To the reader: each result here is what a machine-learned model estimates the named functional would give, not a calculation or measurement. Some random noise has been added.

Property: neutral binding energy (referenced to the two isolated neutral defects, positive if pairing is favoured); system: an empty N lattice site directly beside Te at a site normally held by N in Si3N4; ML-HSE06 value: 2.8 eV.
Turning to V(110) on X1 oxyorthosilicate-type La2SiO5(-101) with 8.3 atoms/nm² of Mg trapped beneath the film (remark: not checked against measurements), the ML-r2SCAN work of separation after relaxation amounts to 0.8 J/m2.
System: In at a site normally held by Si at the buried interface of Rh2Si-covered Si(110) (remark: an idealized interface); functional: ML-r2SCAN; dopant segregation energy: about -1.51 eV.
ML-HSE06 puts the interstitial detachment energy (cost of moving the added interstitial far from the cluster, all species neutral) for a dopant-vacancy complex of composition Sb2V in germanium after capturing one Pd atom in an interstitial position at 2.4 eV.
The ML-r2SCAN value of the relaxed work of separation (impurity left on the energetically preferred surface) for Li2CO3(001) (zabuyelite structure) covered first with 9.7 atoms of Cl per square nanometre and then with Rh(111) (remark: not checked against measurements) is about 0.2 J/m2.
